Estimates for ideal, clean interfaces

Fd-3m LuRh2(100) on P63/mmc C(0001) by ML-estimated r²SCAN+rVV10 => work of separation 0.9 J/m²